Properties predicted by machine learning.

Within ML-r2SCAN, Y2Rh3Pt [R-3m] is found to have a reflectance (633 nm) of 65.3 %.
Ba2LaY3Ni2Ir [Pmn2_1] was studied in ML-r2SCAN+rVV10, where its reflectance (633 nm) equals 50.6 %.
Within ML-r2SCAN, Mn4Ga5Al4Si2 [C2/c] is found to have a reflectance (633 nm) of 53.8 %.
Within ML-r2SCAN, Lu3Ir5 [Cmcm] is found to have a reflectance (633 nm) of 57.7 %.
Ca2Pt2ZnSi3 [Cm] was studied in ML-r2SCAN, where its reflectance (633 nm) equals 46.7 %.
Within ML-r2SCAN, Al3Ni3Hg6Pb2W6 [P1] is found to have a reflectance (633 nm) of 54.8 %.
Within ML-r2SCAN, Zr4GaSn2Se [P-3m1] is found to have a reflectance (633 nm) of 48.5 %.
Si3P3Ir2Ru4 [R3] was studied in ML-r2SCAN, where its reflectance (633 nm) equals 43.0 %.
Within ML-r2SCAN, Th9Nb6Al3Ge10C9 [P2_1/m] is found to have a reflectance (633 nm) of 48.9 %.
ZrAuNi6 [P4/mmm] was studied in ML-r2SCAN, where its reflectance (633 nm) equals 63.3 %.
Within ML-r2SCAN, Sr3Al4Ge4 [C2/m] is found to have a reflectance (633 nm) of 45.6 %.
Within ML-r2SCAN, Cr3Re21W7N9 [I-4] is found to have a reflectance (633 nm) of 57.1 %.
MgTi2B6 [P6/mmm] was studied in ML-r2SCAN, where its reflectance (633 nm) equals 49.0 %.
Within ML-r2SCAN, La4NiAu [P4/mcc] is found to have a reflectance (633 nm) of 68.1 %.
Within ML-r2SCAN+rVV10, SnPt4Pb7 [Pnnm] is found to have a reflectance (633 nm) of 61.8 %.
Hf4MgTi4ZnIn10 [I-4m2] was studied in ML-r2SCAN, where its reflectance (633 nm) equals 51.3 %.
BaMgAl3Ni4 [Amm2] was studied in ML-r2SCAN, where its reflectance (633 nm) equals 56.4 %.
SrRh2Bi2 [P4/nmm] was studied in ML-r2SCAN, where its reflectance (633 nm) equals 53.3 %.
ZrPdZn [P6_3/mmc] was studied in ML-r2SCAN, where its reflectance (633 nm) equals 60.9 %.
Within ML-r2SCAN, MgCrIrRu [F-43m] is found to have a reflectance (633 nm) of 63.6 %.
Within ML-r2SCAN, Ba6PdAg5 [Cmmm] is found to have a reflectance (633 nm) of 33.0 %.
Sr2Mg2NbIn7 [P2_1/m] was studied in ML-r2SCAN, where its reflectance (633 nm) equals 60.4 %.
Within ML-r2SCAN, CaInSnGe [Pmmm] is found to have a reflectance (633 nm) of 77.1 %.
Within ML-r2SCAN, Y4NiRh3 [Pmmm] is found to have a reflectance (633 nm) of 53.0 %.
Ba3Ag4Ga2 [C2/m] was studied in ML-r2SCAN, where its reflectance (633 nm) equals 60.7 %.
YbTc2 [P63/mmc] was studied in ML-r2SCAN, where its reflectance (633 nm) equals 66.9 %.
Zr3FeNi2 [Fm-3m] was studied in ML-r2SCAN, where its reflectance (633 nm) equals 51.0 %.
Ca6Sc2Ga4Si8Ni5 [R3] was studied in ML-r2SCAN, where its reflectance (633 nm) equals 49.2 %.
Within ML-r2SCAN, Ca2Ni9B [P6/mmm] is found to have a reflectance (633 nm) of 61.2 %.
MgSc14Ga [P4/mmm] was studied in ML-r2SCAN, where its reflectance (633 nm) equals 56.7 %.
Within ML-r2SCAN, Sc4ZrN4 [I4/m] is found to have a reflectance (633 nm) of 43.0 %.
OCo2Os [P4/mmm] was studied in ML-r2SCAN, where its reflectance (633 nm) equals 62.9 %.